Surrogate-model predictions

ML-predicted r2SCAN+rVV10 run on orthorhombic trinickel boride (010)/loellingite iron diarsenide (001) stack (remark: this method failed a lab check: work of separation) finished: interface separation energy = 3.6 J m-2